A fitted model's guesses for real and hypothetical materials (not first-principles results):

With ML-r2SCAN+rVV10, we obtain for monoclinic SrSb2O6 [#6] a bulk modulus of 117 GPa.